Predictions of a model fitted to DFT for materials that may not exist (not first-principles results):

We ran ML-r²SCAN+U on orthorhombic Ni2GaO2(BO3) [Pbam, orthorhombic] (remark: without LO-TO splitting) and found that its highest zone-center phonon is 1372 cm-1.
When the (20-1) face of monoclinic BeIn2SiO6 [C2, monoclinic] is calculated with ML-r2SCAN, the ionization potential is 6.97 eV.
We ran ML-HSE06 on Eu at the Ca position (Eu_Ca) in cubic CaF2 (remark: further charges may be stable) and found that its transition level above valence band (+1/0) is 5.28 eV.
When hexagonal Al5BPdRu [P63, hexagonal] is calculated with ML-r2SCAN, the bulk modulus is 143 GPa.
When a-Al0.56Ga0.22Y0.22O1.5 is calculated with ML-r2SCAN (remark: a learned potential made the glass), the estimated gap with tail states is 3.93 eV.
We ran ML-r2SCAN on the Au(Zn) alloy at 400 K and found that its free energy of segregation to grain boundaries is -0.18 eV.
We ran ML-HSE06 on CoGa5(NO3)6 [P1] and found that its estimated band gap is 3.52 eV.
When amorphous As38Ge9Se53 is calculated with ML-r²SCAN+D3 (remark: a learned potential made the glass), the formation energy is -0.05 eV/atom.
We ran ML-r2SCAN on the AlN(0001)/RuB2 interface and found that its interface energy is 2.33 J/m².
We ran ML-r²SCAN with HSE06 band edges on the 3C-SiC(110)/Ni4B3 interface (remark: this method failed a lab check) and found that its electron barrier is 0.61 eV.
When the (100) face of cubic SnSiBr8 [P213, cubic] is calculated with ML-r²SCAN+rVV10, the surface energy is 0.10 J/m2.
When the (101) surface of Fe2CuGa [I4/mmm] is calculated with ML-r2SCAN, the work function is 4.30 eV.
We ran ML-r2SCAN on Sr in Ag at 650 K and found that its free energy of segregation to grain boundaries is -0.89 eV.
When hexagonal RhSnIn [P-62m, hexagonal] is calculated with ML-PBEsol with spin–orbit coupling, the resistivity at 300 K is 24.2 μΩ cm.
We ran ML-r²SCAN+rVV10 on monolayer MoSi2N4 on Pd(111) and found that its unrelaxed work of separation is 0.61 J/m².
We ran ML-r2SCAN on the (100) face of tetragonal Ce2Pt2Cd [P4/mbm, tetragonal] and found that its work function is 3.48 eV.
We ran ML-r2SCAN on Ti4AlC3 [P63/mmc] and found that its plasma frequency is 2.93 eV.
We ran ML-r²SCAN+rVV10 with HSE06 band edges on Sb at the Ti position (Sb_Ti) in rhombohedral TiS2 [R-3m, rhombohedral] (under the most favorable growth conditions for the defect) (remark: further charges may be stable) and found that its formation energy with Fermi level in mid gap is 0.76 eV.
When hexagonal AlTeBr [P63/mmc, hexagonal] is calculated with ML-r2SCAN, the hole mass is 0.86 m_e.
We ran ML-r2SCAN on the (011) face of orthorhombic Nd2Pt [Pnma, orthorhombic] and found that its surface energy is 0.96 J/m2.
When a-As28Si8Sn16Te48 is calculated with ML-r²SCAN with HSE06's shift (remark: a learned potential made the glass; this method failed a lab check), the estimated Tauc gap is 0.54 eV.
We ran ML-r²SCAN+rVV10 on two-layer AlS (remark: this method failed a lab check) and found that its work of separation is 0.225 J/m².
We ran ML-r²SCAN+rVV10 on the NiAl(110)/MoC(10−11) (tungsten carbide type) interface (remark: this method failed a lab check) and found that its work of separation is 3.22 J/m².
When amorphous SiO2/HfO2 with an oxide layer of Sc, at 3.6×10¹⁴ cations/cm² is calculated with ML-r2SCAN (remark: a learned potential made the glass; this method failed a lab check; the HfO2 is largely crystalline), the threshold shift is -0.118 V.